{"compound": "ErRhSi", "space_group": "Pnma", "method": "ML-r²SCAN", "plasma frequency [eV]": 3.11}